Approximate values from a learned model for possibly hypothetical materials (not calculations).

Calculations on NiS(11-20)/BiS$_2$(10-1) with ML-r2SCAN+rVV10 with HSE06 band edges (remark: this method failed a lab check) yield a hole barrier of 0.75 eV.
With ML-r2SCAN+rVV10, we obtain for AlGeS (R-3m) an electron mass (along c) of 1.30 m_e.
With ML-r2SCAN, we obtain for MoNi$_3$Cu$_4$In (Cm, monoclinic) a net magnetic moment of 0.001 μB per atom.
With ML-r2SCAN+rVV10, we obtain for CaY2HfAs4 (P2/m) a Poisson ratio of 0.224.
With ML-r2SCAN shifted to the HSE06 gap, we obtain for MoSr$_2$O$_5$ (I4mm, tetragonal) an onset of direct absorption at 10 per μm of 5.01 eV.
Calculations on SiPdSb6 (C2/m) with ML-r2SCAN+rVV10 yield a resistivity times mean free path along best axis of 29.9 ×10⁻¹⁶ Ω m².
With ML-r2SCAN+U and HSE06, we obtain for Sc2Cu2SnBiO12 (P1) a highest polar longitudinal frequency of 820 cm-1.
With ML-r2SCAN+rVV10 with HSE06 band edges, we obtain for N on Se's site in AgCuCdSnSe4 (I-4) (remark: further charges may be stable) a transition level below conduction band (0/-1) of 0.51 eV.
Calculations on Y$_8$Sb$_7$AsS$_{24}$ (R-3, rhombohedral) with ML-r2SCAN+rVV10 yield an estimated least direct gap of 1.54 eV.
Calculations on Bi$_2$IrV (Cmce, orthorhombic) with ML-r2SCAN+rVV10 yield a lead of parallel spins over the best other order of -17 meV per magnetic atom.
Calculations on Pd$_3$IrSr$_2$Sb$_4$ (P-4m2, tetragonal) with ML-r2SCAN yield a transverse sound speed of 1.51 km/s.
Calculations on LuB$_6$Mo$_2$C$_2$N$_4$ (P4/mmm, tetragonal) with ML-r2SCAN yield a net magnetic moment of 0.000 μB per atom.
With ML-r2SCAN, we obtain for Ni3CoSe6 (R3) a resistivity times mean free path of 29.9 ×10⁻¹⁶ Ω m².
With ML-r2SCAN, we obtain for Pd2Ni2Ag (Cmmm) a colour CIELAB (L*) of 84.6.
With ML-r2SCAN, we obtain for Zn$_4$LiPt (C2/m, monoclinic) an elastic constant (C12) of 92 GPa.
Calculations on Zn$_3$Cu$_2$La$_2$ (C2/m, monoclinic) with ML-r2SCAN yield a density of 7.17 g/cm³.
Calculations on CrAsS$_3$ (Pnma, orthorhombic) with ML-r2SCAN+rVV10 yield a mean phonon frequency of 233 cm-1.
With ML-r2SCAN + spin-orbit coupling, we obtain for In$_5$Sr$_5$Te$_3$As$_{13}$ (Cm, monoclinic) a conduction spin splitting coefficient α of 0.1694 eV Å.
Calculations on CrGa$_{20}$Eu$_{11}$O$_{48}$ (P1, triclinic) with ML-r2SCAN yield a Young's modulus of 180 GPa.
With ML-r2SCAN, we obtain for Sr2Ni4BiSb3 (P-4m2) a plasmonic quality −ε1/ε2 at 633 nm of 0.29.
Calculations on Ir$_2$ZrMg$_2$ (P-3m1, trigonal) with ML-r2SCAN yield a states at the Fermi level of 0.469 per eV per atom.
With ML-r2SCAN shifted to the HSE06 gap, we obtain for Co$_3$BaBr$_4$F$_4$ (P4mm, tetragonal) a birefringence at long wavelengths of 0.082.
Calculations on NpK$_2$I$_4$Cl$_2$ (C2/m, monoclinic) with ML-r2SCAN+U+rVV10 shifted to the HSE06 gap yield an onset of direct absorption at 10 per μm of 3.05 eV.
With ML-r2SCAN+rVV10, we obtain for Pd$_2$CuZn$_6$ (C2/m, monoclinic) a lowest plasma frequency of 6.61 eV.